formula & space group & case & functional & result \\
\hline
BBe$_{2}$CN & Pmmn, no. 59 & neutral N vacancy, under nitrogen-rich conditions & ML-r2SCAN & defect formation energy 5.87 eV \\
AgTa$_{2}$ & P4$_{2}$/mnm, no. 136 & (201) surface & ML-r2SCAN & E$_{surf}$ 2.24 J/m² \\